Surrogate-model predictions

compound  theory  remark  work of separation [J/m²]
P6₃mc MoN(101̄0) covered by Fdd2 Y₃Ge₅(011)  ML-estimated r2SCAN+rVV10  -  2.63
F4̄3m TiCoSb(110) covered by Fd3̄m Mg₂GeO₄(110)  ML-estimated r2SCAN+rVV10  -  2.32
Fm3̄m BaO(100) covered by Pnma Cr₃C₂(100)  ML-estimated r2SCAN+rVV10  this method failed a lab check: work of separation  1.24
P6₃/mmc InGaO₃(112̄0) covered by Pm3̄m Ti₃AlC(110)  ML-estimated r2SCAN+rVV10  this method failed a lab check: work of separation  3.84